Surrogate-model predictions

hexagonal Hf5Ge3(10-10) deposited on tetragonal Mn2Au(001) / ML-predicted r²SCAN+rVV10 / work of separation (WoS): 3.49 J/m²
hexagonal K3Sb(0001) deposited on orthorhombic NaAlF4(010) / ML-predicted r²SCAN+rVV10 / work of separation (WoS): 0.4 J/m²
monoclinic Ir4Si5(10-1) deposited on hexagonal Li3P(0001) / ML-predicted r²SCAN+rVV10 (remark: this method failed a lab check: work of separation) / work of separation (WoS): 1.45 J/m²
I4/mcm Cr5B3(112) on Pmmn RuB2(001) / ML-predicted r²SCAN+rVV10 / work of separation (WoS): 4.74 J/m²
Pm-3m Ti3AlC(111) on Cmcm CsCuO(010) / ML-predicted r²SCAN+rVV10 (remark: this method failed a lab check: work of separation) / work of separation (WoS): 0.76 J/m²
body-centered cubic Na(100) deposited on cubic SrTl(111) / ML-predicted r²SCAN+rVV10 / work of separation (WoS): 0.84 J/m²
Fm-3m Rh(100) on Pm-3m VRh3(111) / ML-predicted r²SCAN+rVV10 / work of separation (WoS): 5.05 J/m²
Cmme Pb2OClF(010) on I-42m Cu2ZnSiTe4(001) / ML-predicted r²SCAN+rVV10 / work of separation (WoS): 0.44 J/m²
tetragonal Pd4S(110) deposited on monoclinic CoGe(001) / ML-predicted r²SCAN+rVV10 / work of separation (WoS): 3.41 J/m²
Cmc21 MoP2(010) on P63/mmc ScTe(10-13) / ML-predicted r²SCAN+rVV10 / work of separation (WoS): 1.92 J/m²
cubic ScS(100) deposited on cubic ScSb(100) / ML-predicted r²SCAN+rVV10 / work of separation (WoS): 0.62 J/m²
Fd-3m YPt2(111) on C2/c Nb2O5(100) / ML-predicted r²SCAN+rVV10 (remark: this method failed a lab check: work of separation) / work of separation (WoS): 2.19 J/m²